Machine-learning estimates, not calculations

[ML-estimated HSE06] monoclinic hafnium dioxide in No. 14, P–Y complex (P_O–Y_Hf) (remark: shallow levels aren't counted): (2−/0) thermodynamic transition level below the conduction band edge = 2.88 eV